Estimates for ideal, clean interfaces

trigonal Sc2C(10-10)/tetragonal TiAl(101); ML-estimated r2SCAN+rVV10; W_sep 2.26 J m-2
Pm-3m LuPd(100) on Pm-3m SmRh(100); ML-estimated r2SCAN+rVV10; W_sep 4.46 J m-2
B27-TiB(210)/β-BeO2H2(001); ML-estimated r2SCAN+rVV10 (remark: this method failed a lab check: work of separation); W_sep 1.46 J m-2
tetragonal TaP(001)/cubic Ag2O(100); ML-estimated r2SCAN+rVV10 (remark: this method failed a lab check: work of separation); W_sep 4.84 J m-2